Estimates for ideal, clean interfaces

Q: What does estimated r2SCAN+rVV10 give for the hexagonal ThNi$_{2}$(0001)/hexagonal Ti$_{3}$AlC$_{2}$(0001) interface?
A: The ideal work of separation (W$_{sep}$) is 4.75 J m⁻².

Task: estimate the estimated r2SCAN+rVV10 result for I-43d Y2C3(110) on P4mm BaTiO3(100) (remark: this method failed a lab check: work of separation).
Answer: ideal work of separation (W$_{sep}$) 3.02 J m⁻²